# Values estimated by a neural network for possibly hypothetical materials

1. amorphous Zn70Ga17Sn13 oxide: ML-r²SCAN+rVV10 (remark: a learned potential made the glass) modulus of elasticity in tension 102 GPa
2. amorphous Hf–Si (35 at.% Hf and 65 at.% Si, mass density 2.321 g cm⁻³): ML-r²SCAN+rVV10 (remark: a learned potential made the glass) modulus of elasticity in tension 133 GPa
3. amorphous Ta–Te–Se (13 at.% Ta, 10 at.% Te and 77 at.% Se): ML-r²SCAN+rVV10 (remark: a learned potential made the glass) modulus of elasticity in tension 17.8 GPa
4. amorphous Al60Ti35Ba5 oxide: ML-r²SCAN+rVV10 (remark: a learned potential made the glass) modulus of elasticity in tension 133 GPa
5. amorphous titanium barium zirconium oxide (Ba/(Ti+Ba+Zr) = 0.08, Zr/(Ti+Ba+Zr) = 0.04): ML-r²SCAN+rVV10 (remark: a learned potential made the glass) modulus of elasticity in tension 113 GPa
6. amorphous Ta–Si–Te (11 at.% Ta, 20 at.% Si and 69 at.% Te): ML-r²SCAN+rVV10 (remark: a learned potential made the glass) modulus of elasticity in tension 20.3 GPa
7. amorphous Ge64Fe19Zn17 oxide: ML-r²SCAN+rVV10 (remark: a learned potential made the glass) modulus of elasticity in tension 64 GPa
8. amorphous InZnWOx (In:Zn:W = 75:17:8): ML-r²SCAN+rVV10 (remark: a learned potential made the glass) modulus of elasticity in tension 100 GPa
9. FeHfB glass (atomic ratio Fe:Hf:B = 80:10:10): ML-DFT-r2SCAN (remark: a learned potential made the glass; the modulus is about 15% above a fully relaxed glass's) modulus of elasticity in tension 143 GPa
10. amorphous BTaMgOx (B:Ta:Mg = 41:33:26): ML-r²SCAN+rVV10 (remark: a learned potential made the glass) modulus of elasticity in tension 81 GPa
11. amorphous SiBZrTeOx (Si:B:Zr:Te = 57:21:13:9): ML-r²SCAN+rVV10 (remark: a learned potential made the glass) modulus of elasticity in tension 53 GPa
12. amorphous aluminum scandium oxide (Al0.76Sc0.24O1.5): ML-r²SCAN+rVV10 (remark: a learned potential made the glass) modulus of elasticity in tension 148 GPa
13. Co–Sc glass (88 at.% Co and 12 at.% Sc): ML-DFT-r2SCAN (remark: a learned potential made the glass; the modulus is about 15% above a fully relaxed glass's) modulus of elasticity in tension 136 GPa
14. amorphous In65Ge23W12 oxide: ML-r²SCAN+rVV10 (remark: a learned potential made the glass) modulus of elasticity in tension 90 GPa
15. W–B–P glass (67 at.% W, 17 at.% B and 16 at.% P): ML-DFT-r2SCAN (remark: a learned potential made the glass; the modulus is about 15% above a fully relaxed glass's) modulus of elasticity in tension 243 GPa
16. amorphous Co62Cr18Zr20: ML-DFT-r2SCAN (remark: a learned potential made the glass; the modulus is about 15% above a fully relaxed glass's) modulus of elasticity in tension 123 GPa